Task: estimate the ML-r2SCAN with HSE06's shift result for amorphous Al0.86Mg0.08Ba0.06O1.168N0.175 (remark: a learned potential made the glass; this method failed a lab check).
Answer: predicted Tauc bandgap Eg 4.92 eV

Task: estimate the ML model of a dielectric-dependent hybrid + SOC result for the KTaO3–KxNa1−xTaO3 (x = 0.5) heterointerface on a (001) Ba0.5Ca0.5TiO3 substrate (remark: this method failed a lab check).
Answer: conduction band offset (second layer relative to the first layer) 0.17 eV

Task: estimate the ML-r2SCAN result for tetragonal In2Pd8Se (101) in P4/mmm, tetragonal.
Answer: surface energy per unit area 1.31 J/m2

Task: estimate the ML-r2SCAN+D3 result for amorphous Ga13Si11Sb7Se69 (at.%) (remark: a learned potential made the glass).
Answer: ΔE_form -0.33 eV per atom